N in Fd$\bar{3}$m, no. 227
functional: ML-DFT-r2SCAN
electronic dielectric constant: 2.41

KTaO$_3$/SrZrO$_3$ heterostructure, coherently strained to (001)-oriented Ba$_{0.5}$Pb$_{0.5}$Sn$_{0.5}$Ti$_{0.5}$O$_3$
functional: an ML model of a dielectric-dependent hybrid+SOC
remark: this method failed a lab check
valence band offset (KTaO$_3$ relative to SrZrO$_3$): 0.38 eV

Sr$_2$Sc$_2$O$_5$ in C2/m, no. 12, Li$_\text{i}$ defect
functional: an ML model of the study of a defect (r2SCAN, against HSE06's band edges, with one trapped carrier's self-interaction removed)
remark: further charges may be stable
formation energy of the defect with the Fermi level at mid-gap, under growth conditions that favour it: -0.71 eV

Zr$_3$V$_2$Re$_3$W in P$\bar{1}$, no. 2
functional: ML-DFT-r2SCAN
predicted E$_{gap}$: 0.00 eV

largely disordered RhTi/amorphous ZrO$_2$
functional: ML-DFT-r2SCAN
remark: a learned potential made the glass
unrelaxed work of separation: 4.27 J/m²

Sr$_6$ScAl(BO$_3$)$_6$ in R$\bar{3}$, no. 148, Mg$_\text{Sc}$ defect
functional: ML-r2SCAN with HSE06 band edges
remark: further charges may be stable
(0/-1) thermodynamic transition level above the valence band edge: 1.48 eV

C$_{12}$H$_{10}$Li$_2$O$_6$ in C2/c, no. 15, (100) surface plane
functional: ML-DFT-r2SCAN
ionization potential: 5.18 eV

non-crystalline Ca$_{35}$Fe$_{31}$B$_{30}$C$_4$
functional: ML-DFT-r2SCAN
remark: a learned potential made the glass; the modulus is about 15% above a fully relaxed glass's
tensile modulus: 51.7 GPa

MnFe$_3$Nb$_8$O$_{24}$ in P1, no. 1
functional: ML-r2SCAN+U
remark: without LO-TO splitting
top zone-centre optical mode: 869 1/cm

ordered Li$_2$Mo$_{0.5}$W$_{0.5}$O$_4$ in R$\bar{3}$c, no. 167
functional: ML-DFT-r2SCAN
hole effective mass m$_p$*: 3.22 m_0

Y$_3$Si$_3$Ag$_4$Ir in C2/m, no. 12
functional: ML-DFT-r2SCAN
bare plasma frequency ω$_{pl}$: 3.00 eV

HfRh/AlN (000$\bar{1}$) contact
functional: ML-DFT-r2SCAN
interface energy E$_{int}$: 1.75 J/m²